Surrogate-model predictions

Formula & Method & Work of separation [J/m²] \\
\hline
Pnnm NiSb2(010) on P42/mnm TaO2(110) & ML-estimated r²SCAN+rVV10 & 0.86 \\